- rhombohedral CuY3O5 (space group R-3), at 300 K: ML-DFT-r2SCAN lattice thermal conductivity at a grain size of 100 nm 3.22 W m⁻¹ K⁻¹
- Ag2CdSnSeS3 (space group Cm), V on Ag's site, in the growth that favours it most: ML-r2SCAN+rVV10 with HSE06 band edges (remark: further charges may be stable) formation energy (charge +1, Fermi level at VBM) 0.90 eV
- Gd3AlO6 (space group Cmc21): ML-r2SCAN and HSE06 maximum thickness-shear electromechanical coupling coefficient k² 1.3 %
- tetragonal ZrCr3GaSe8 (space group I41/a), at 300 K: ML-DFT-r2SCAN median phonon scattering time for heat-carrying modes 40.5 ps
- CaCuBi (space group P4/nmm): ML-DFT-r2SCAN maximum local magnetic moment 0.137 μB
- trigonal Ca9As2Te6 (space group P-31m): ML-r2SCAN+rVV10 net magnetization 0.000 μB per atom
- tetragonal Y4Ge2Bi (space group I-42d): ML-DFT-r2SCAN estimated Eg (with SOC) 0.00 eV
- TaBe18VAu (space group Cm): ML-DFT-r2SCAN N(EF) with SOC 0.204 per eV per atom